Estimates for ideal, clean interfaces

ML-r2SCAN+rVV10 run on HoRh(100) on a BaAl2Te4(100) substrate (remark: this method failed a lab check: work of separation) finished: interfacial work of separation = 1.8 J/m2